Estimates, from a fitted model

For each compound: ML-estimated band gap [eV]; ML-estimated Young's modulus [GPa]; ML-estimated formation enthalpy [eV per atom]
Ba2As1.5Sb0.5S5 (P21) | 1.98 40.5 -1.24
AgCu₀.₈K₁.₂SbSe₄ | 1.36 28.3 -0.47
Sr₄Eu₄Zn₃PtO₁₅ | 2.75 136 -2.75
EuZrIr₀.₀₈S₂.₉₂ | 1.10 90 -2.06
SnSe₀.₈₅Te₀.₁₅ (Fm3̄m) | 0.34 64 -0.40
SrAl₂Rh₂O₇ | 2.10 133 -2.38
NiSi₀.₉₆Ge₀.₀₄S₃ | 1.49 64 -0.68
Na₂SrSnTe₄ | 1.34 24.4 -0.97